Machine-learning estimates, not calculations

With surrogate DFT (r2SCAN), we obtain for migration of the Na interstitial in rhombohedral LiTaO3 (R3c) (charge state +1) a migration barrier of 1.56 eV.